Estimated by a model fitted to DFT

crystal  functional  remark  work of separation W_sep [J/m²]
interface between CoAl(110) and Sr-ended SrVO₃(001) (cubic perovskite type)  ML-predicted r²SCAN+rVV10  this method has passed no lab check, and failed one on pairs that react  1.09
RbHoSe₂(10-11) [R-3m] covered by In(001) [I4/mmm]  ML-predicted r²SCAN+rVV10  this method failed a lab check: work of separation  0.5
F-43m BeTe(111)B on R-3m TlBiS2(0001)  ML-predicted r²SCAN+rVV10  -  0.41
I4/mmm HfH2(112) on P63/mmc MnTe(10-12)  ML-predicted r²SCAN+rVV10  this method failed a lab check: work of separation  1.3